Estimated by a model fitted to DFT

| formula | method | remark | work of separation [J/m²] |
|---|---|---|---|
| α-Pt2Si (101)/rhombohedral KLaO2 (10-14) junction | ML-predicted r2SCAN+rVV10 | this method failed a lab check: work of separation | 1.04 |
| hexagonal Mo2GaC (10-12)/cubic SrPd2 (110) junction | ML-predicted r2SCAN+rVV10 | - | 2.69 |